{"compound": "Ba6TeSe2S3", "space_group": "C2/m", "method": "ML-r²SCAN+rVV10", "hole mass [m_0]": 0.9}
{"compound": "orthorhombic Be5 Sb2 Te4", "space_group": "C2221, No. 20", "method": "ML-r²SCAN+rVV10", "hole mass [m_0]": 0.4}
{"compound": "monoclinic F6 Hf2 O2", "space_group": "C2/c, No. 15", "method": "ML-r²SCAN+rVV10", "hole mass [m_0]": 10}
{"compound": "monoclinic F2 Ni1 O6", "space_group": "C2/m, No. 12", "method": "ML-r²SCAN+rVV10", "hole mass [m_0]": 8}
{"compound": "triclinic Ag1 Cl8 Cu2 Th1", "space_group": "P-1, No. 2", "method": "ML-r²SCAN+rVV10", "hole mass [m_0]": 6}
{"compound": "monoclinic Bi5 La3 O12", "space_group": "C2/m, No. 12", "method": "ML-DFT-r2SCAN", "hole mass [m_0]": 4}
{"compound": "monoclinic C12H12Cl2GaN", "space_group": "P21, No. 4", "method": "ML-r²SCAN+rVV10", "hole mass [m_0]": 7}
{"compound": "monoclinic O5 Tl4 W1", "space_group": "Cc, No. 9", "method": "ML-DFT-r2SCAN", "hole mass [m_0]": 1.9}
{"compound": "triclinic Br10 Cu1 Fe1 K2 U1", "space_group": "P-1, No. 2", "method": "ML-r²SCAN+U", "hole mass [m_0]": 10}
{"compound": "monoclinic Cd1 Cu2 S2 Si1 Te2", "space_group": "C2, No. 5", "method": "ML-HSE06 with spin-orbit coupling where it matters, averaged at 300 K, over all directions", "average hole effective mass (HSE06) [m_0]": 0.6}
{"compound": "Na3VP3O9F", "space_group": "P213", "method": "ML-r²SCAN+U", "hole mass [m_0]": 20}
{"compound": "orthorhombic Ga4 Mg1 Se7", "space_group": "Imm2, No. 44", "method": "ML-r²SCAN+rVV10", "hole mass [m_0]": 1.1}
{"compound": "rhombohedral Hg1 O3 Ti1", "space_group": "R-3, No. 148", "method": "ML-DFT-r2SCAN", "hole mass [m_0]": 1.4}
{"compound": "orthorhombic Ca1 Ge3 Se4", "space_group": "Fmm2, No. 42", "method": "ML-DFT-r2SCAN", "hole mass [m_0]": 0.22}
{"compound": "triclinic C11H13ClBr2O", "space_group": "P-1, No. 2", "method": "ML-r²SCAN+rVV10", "hole mass [m_0]": 8}
{"compound": "monoclinic As2 Sr2 Zn1", "space_group": "P21/c, No. 14", "method": "ML-DFT-r2SCAN", "hole mass [m_0]": 0.6}
{"compound": "orthorhombic Bi2 Cs1 In1 Te4", "space_group": "Cmc21, No. 36", "method": "ML-r²SCAN+rVV10", "hole mass [m_0]": 0.6}
{"compound": "monoclinic Br6 Cd1 Fr1 V1", "space_group": "C2, No. 5", "method": "ML-r²SCAN+U+rVV10", "hole mass [m_0]": 9}
{"compound": "triclinic Cd2 Ge1 Mg2 S6", "space_group": "P1, No. 1", "method": "ML-r²SCAN+rVV10", "hole mass [m_0]": 1.5}
{"compound": "triclinic Hf4 O10 Ti1", "space_group": "P-1, No. 2", "method": "ML-HSE06 with spin-orbit coupling where it matters, averaged at 300 K, over all directions", "average hole effective mass (HSE06) [m_0]": 2.1}
{"compound": "ZnCd2WO6", "space_group": "P1", "method": "ML-DFT-r2SCAN", "hole mass [m_0]": 2.3}
{"compound": "K3Y(BO3)2", "space_group": "P-3m1", "method": "ML-DFT-r2SCAN", "hole mass [m_0]": 2.1}
{"compound": "orthorhombic Br21 Cl7 Cs1 Fr3 Rh8", "space_group": "Cmmm, No. 65", "method": "ML-r²SCAN+rVV10", "hole mass [m_0]": 5}
{"compound": "monoclinic Al8 Fe7 Nb1 O48 Tc16", "space_group": "Cm, No. 8", "method": "ML-r²SCAN+U", "hole mass [m_0]": 13}